Estimates, from a fitted model

For each compound: ML-estimated static dielectric constant; ML-estimated melting point [K]; ML-estimated atomic volume [Å³]
LiBrO3: 6.6, 567, 13.27
Eu3Tm4Co3O15: 14.8, 2026, 12.43
SrCuB2O5: 7.3, 1459, 11.81
Fe7PbO12: 25.3, 1579, 10.67
TeBr4: 8.7, 451, 35.4
LiMg0.97Zn0.03PO4: 7.3, 1477, 9.96
Ba2DyNb0.98Ta0.02Ce0.018O6.04: 40.9, 2681, 15.11
CsNdTa2O7: 46.1, 1942, 15.26
V2ZnWO8: 18.6, 1553, 11.17
Hf0.25Ti0.25Zr0.25Sn0.2Si0.05O2: 25.7, 1940, 11.39
CaGeP2: 17.6, 1313, 22.4
YbTiNbS6: 39.5, 1484, 20.2
BaGa4O7: 10.9, 1888, 13.86
Ni7Sn2H6O14: 10.9, 1467, 9.02
LuSiTaO6: 16.5, 2084, 11.74
ZnSn(SiO3)3 (#188): 6.6, 1789, 12.50
Ba1.98Ca0.02InTaLa0.036O6.054: 25.9, 2348, 14.36
AgTa0.54Nb0.46O3: 411, 1627, 12.18
Ca2ZnWO6 (P21/c): 22.4, 1891, 11.70
AsH3 (#40): 4.45, 226, 14.77
CaWCO5: 11.7, 1303, 12.79
Mg3(GaO3)2: 9.5, 2006, 10.54
Ba2CuSn2O7: 13.1, 1817, 15.23
ErMnSe3: 17.9, 1470, 22.9